However they are worded, all statements below give machine-learned estimates of the named method's results, not calculations or measurements. Some random noise has been added.

The ML-HSE06 value of the binding energy (positive if they attract) (between neutral defects) for the complex formed by bromine substituting for germanium and ruthenium in an interstitial position in zinc-blende GeSi (F-43m, alloy with ordered site occupancy) is 2.4 eV.
Our ML-r2SCAN estimate of the minimum segregation energy (interface minus semiconductor interior, at the most favourable site) for one oxygen atom in an interstitial position at the interface of Si(100) with an overlayer of ScRh3 (remark: an idealized interface) is about -0.9 eV.
With ML-HSE06, the total binding energy (fully separated minus clustered, neutral charge states throughout) for a dopant-vacancy complex of composition Te2NV in diamond-cubic Ge (Fd-3m) is about 6.9 eV.
What does ML-r2SCAN give for the relaxed film-substrate work of separation of a layer of Al(111) on a substrate of Zr-terminated ZrB2(0001) with 4.9 atoms/nm² of aluminum sandwiched between them (remark: not checked against measurements)? 2.24 J m⁻².
The table lists the ML-HSE06 pair binding energy for neutral pair from neutral constituents (positive = bound) for the Co(i)–Sc(Ge) center in zinc-blende Si0.5Ge0.5 (F-43m, no. 216, atomically ordered alloy) as 2.0 eV.
For reference, the ML-HSE06 binding energy (positive if they attract) (between neutral defects) for Cr(i)–S(i) in diamond-cubic germanium is 1.38 eV.
If you need the E_bind (neutral defects, positive = bound) for the Li(i)–Cl(O) center in cuprite Cu2O, ML-HSE06 gives about 0.6 eV.
The entry for O_As–Sb_B in zinc-blende BAs records the ML-HSE06 binding energy (positive if they attract) (between neutral defects) as about 3.0 eV.
The ML-r2SCAN prediction for the interfacial work of separation (both surfaces relaxed, impurity retained by the one that binds it more strongly) of NiAl(110) on LaScO3(100) with fluorine at a coverage of 0.62 ML trapped beneath the film (remark: not checked against measurements) is 1.7 J m⁻².
If you need the binding energy of the complex (neutral pair from neutral constituents, energy cost of separating the pair) for an Al–Mo defect pair (Al_i–Mo_Ge) in diamond-cubic germanium (Fd-3m, No. 227), ML-HSE06 gives about 2.2 eV.
Applied to S_O-Bᵢ in sinoite (Si₂N₂O), ML-HSE06 gives the E_bind for neutral pair from neutral constituents (energy cost of separating the pair) as 0.08 eV.
At the ML-r2SCAN level, the separation energy per unit area (after relaxation, impurity kept on the side that minimizes the energy) for an overlayer of Bi(0001) on La2O3(0001) with 1.29 ML of carbon at the buried interface (remark: not checked against measurements) is 0.1 J m⁻².
Applied to oxygen at an interstitial site at an interface site in the Fe3Si (D03)/Si(111) stack (remark: an idealized interface), ML-r2SCAN gives the bulk-to-interface transfer energy (dopant energy at the best interface site minus that in the semiconductor) as -0.2 eV.
ML-r2SCAN predicts the segregation energy (final minus initial energy as the dopant leaves the semiconductor interior for the best interface site) for an extra cobalt atom between lattice sites at the NiP/Si(110) interface (remark: an idealized interface) to be -2.0 eV.
We report the ML-HSE06 E$_{bind}$ (neutral pair from neutral constituents, > 0 is attractive) for substitutional Au next to substitutional Zn in Si-I as 0.95 eV.
When a substitutional F atom paired with Pd in an interstitial position in diamond cubic elemental silicon (Fd-3m) is treated with ML-HSE06, the binding energy of the complex for neutral defects (positive = bound) is about 2.7 eV.
With exchange and correlation described by ML-r2SCAN, the relaxed work of separation (impurity left on the energetically preferred surface) for Ni(001) deposited over an amount of oxygen equivalent to 0.31 ML on Pd-terminated PdCoO2(0001) (remark: not checked against measurements) is 2.7 J m⁻².
Method: ML-HSE06; property: E_b (energy released on pairing) for neutral pair from neutral constituents; structure: the (Zn_Si–Sr_Si) defect complex in diamond cubic Si (Fd-3m); value: about 1.8 eV.
